interface between Ca₂In and AlGaSb₂(110) / ML-r2SCAN / interface energy per unit area: -0.9 J/m²